Surrogate-model predictions

| Crystal | Theory | Remark | Result |
|---|---|---|---|
| I4/mcm Mo2B(101) on P6/mmm YSi2(10-10) | ML-r2SCAN+rVV10 | - | work per unit area to separate the interface into two free surfaces 4.19 J/m² |
| Im-3m Na(110) on C2/m In2Si2O7(010) | ML-r2SCAN+rVV10 | this method failed a lab check: work of separation | work per unit area to separate the interface into two free surfaces 2.32 J/m² |
| orthorhombic ZrPtGe(100)/cubic ScPd3(110) | ML-r2SCAN+rVV10 | - | work per unit area to separate the interface into two free surfaces 3.9 J/m² |
| Pm-3m PdCu3(110) on P63/mmc Ho(10-10) | ML-r2SCAN+rVV10 | - | work per unit area to separate the interface into two free surfaces 3.73 J/m² |
| trigonal HfSe2(0001)/rhombohedral NaRhO2(0001) | ML-r2SCAN+rVV10 | - | work per unit area to separate the interface into two free surfaces 0.79 J/m² |
| B2 TiRe(100)/anti-ThCr2Si2-type La2BiO2(103) | ML-r2SCAN+rVV10 | - | work per unit area to separate the interface into two free surfaces 2.25 J/m² |
| orthorhombic VB(010)/orthorhombic InS(010) | ML-r2SCAN+rVV10 | this method failed a lab check: work of separation | work per unit area to separate the interface into two free surfaces 3.05 J/m² |
| hexagonal C(0001)/orthorhombic CsO(010) | ML-r2SCAN+rVV10 | this method failed a lab check: work of separation | work per unit area to separate the interface into two free surfaces 0.38 J/m² |
| 413 MAX phase AlTi4N3(0001)/hexagonal Zr5Si3(10-10) | ML-r2SCAN+rVV10 | - | work per unit area to separate the interface into two free surfaces 4.39 J/m² |
| P63/mmc Er(0001) on R-3m NaScO2(0001) | ML-r2SCAN+rVV10 | this method failed a lab check: work of separation | work per unit area to separate the interface into two free surfaces 0.96 J/m² |
| R-3m PtCoO2(11-20) on Fm-3m Yb(111) | ML-r2SCAN+rVV10 | - | work per unit area to separate the interface into two free surfaces 3.21 J/m² |
| rhombohedral Y2C(10-14)/bcc Li(110) | ML-r2SCAN+rVV10 | - | work per unit area to separate the interface into two free surfaces 1.07 J/m² |
| orthorhombic Hf3AlN(001)/Heusler Co2FeGa(100) | ML-r2SCAN+rVV10 | - | work per unit area to separate the interface into two free surfaces 4.42 J/m² |
| Cmce Ga(100) on P63/mmc CuS(0001) | ML-r2SCAN+rVV10 | - | work per unit area to separate the interface into two free surfaces 1.17 J/m² |
| Fm-3m Ni(111) on P63mc CdSe(0001)A | ML-r2SCAN+rVV10 | this method failed a lab check: work of separation | work per unit area to separate the interface into two free surfaces 1.7 J/m² |
| bcc V(100)/rutile RuO2(110) | ML-r2SCAN+rVV10 | - | work per unit area to separate the interface into two free surfaces 5.24 J/m² |
| fcc Rh(100)/cubic Ir(111) | ML-r2SCAN+rVV10 | - | work per unit area to separate the interface into two free surfaces 5.25 J/m² |
| tetragonal HfSiS(001)/hexagonal CaAgAs(10-10) | ML-r2SCAN+rVV10 | this method failed a lab check: work of separation | work per unit area to separate the interface into two free surfaces 0.72 J/m² |
| cubic HoTl(100)/cubic NbO(100) | ML-r2SCAN+rVV10 | - | work per unit area to separate the interface into two free surfaces 3.15 J/m² |
| Ce(001)–AlF3(11−20) interface | ML-r2SCAN+rVV10 | this method failed a lab check: a work of adhesion's change between two substrates | reversible work per unit area to separate the interface into two free surfaces 0.93 J/m² |
| Sr(111)–Mo2N(101) interface | ML-r2SCAN+rVV10 | this method has passed no lab check, and failed one on pairs that react | reversible work per unit area to separate the interface into two free surfaces 2.48 J/m² |
| CsCl-type PrCd(100)/hexagonal Hf(0001) | ML-r2SCAN+rVV10 | - | work per unit area to separate the interface into two free surfaces 2.51 J/m² |
| β-Mo2N(100)/α-Li3N(10-10) | ML-r2SCAN+rVV10 | this method failed a lab check: work of separation | work per unit area to separate the interface into two free surfaces 1.52 J/m² |
| Fe(110)–Ti-terminated Ti5Si3(10−11) interface | ML-r2SCAN+rVV10 | this method has passed no lab check, and failed one on pairs that react | reversible work per unit area to separate the interface into two free surfaces 4.25 J/m² |